Rough figures, taken from calculations and perturbed at random.

Density functional theory with approximate HSE06 puts the E_CBM - E(0/-2) for a Sn-on-Hf substitution in monoclinic hafnium oxide at about 0.69 eV.
In approximate r2SCAN, the segregation free energy at grain boundaries (ΔF_seg) associated with Si dissolved in Cu at 800 K is about -0.58 eV.
For the impurity energy at the interface relative to the Ge interior of C_Ge or C_Si at the Ge/Si(111) interface (1.95·10¹⁴ at./cm²), approximate HSE06 yields -0.36 eV.
According to approximate r2SCAN, the E(d = 4.34 Å) − E(nearest pair) for q = +2 (lowest found) for a complex of a F-on-O substitution and a F-on-O substitution in cubic scandium oxide equals -0.4 eV.
Density functional theory with approximate r2SCAN puts the rigid work of separation for a Ni3Ru gate on a-SiO2 (remark: a learned potential made the glass) at about 1.00 J m⁻².
What does approximate r2SCAN (VASP, unrelaxed) give for the electron injection barrier shift of the Se_Ge defect with 5 Ti, 1 Ge and 3 Si neighbours in amorphous Ti0.50(Si,Ge)0.50 at its contact with the Si0.5Ge0.5 substrate (site 17, wide sample 3)? -0.08 eV.
Modelling Li_i at the Si0.5Ge0.5/Si(001) heterointerface (1.69·10¹⁴ at./cm²) (remark: the alloy is an ordered stand-in) with approximate r2SCAN, one finds that the bulk-to-interface segregation energy ΔE_seg (Si0.5Ge0.5 bulk reference) is about -0.08 eV.
Using approximate HSE06, we find that the E(0/-1) - E_VBM for a complex of a Na-on-Mg substitution and a N-on-O substitution in magnesium oxide (MgO) is about 1.4 eV.
[approximate r2SCAN] The E(Ge site, bulk Si0.75Ge0.25) − E(main interface site) for Te in place of Ge or Si at the interface of Si0.75Ge0.25 on Si(001) (1.69×10¹⁴ per cm²) (remark: the alloy is an ordered stand-in) is 0.22 eV.
We report the approximate r2SCAN E(d = 4.37 Å) − E(nearest pair) for q = -1 (lowest found) for Ca on Al's site next to Sc on Al's site in wurtzite AlN (P63mc) as 0.14 eV.
The approximate HSE06 data give the E_CBM - E(+2/+1) for a complex of a Hf-on-La substitution and a F-on-O substitution in A-lanthanum oxide as about 0.42 eV.
The predicted metastable E_CBM - E(+1/0) for a complex of H in an interstitial position and a Si-on-B substitution in h-boron nitride (P63/mmc), using approximate HSE06, is about 5.22 eV.
In the approximate r2SCAN+rVV10 with HSE06 band edges description of R-3m KLaS2(10-11)/Pnma Sr2Si(001), the band offset VBM(KLaS2) − VBM(Sr2Si) is about -2.62 eV.
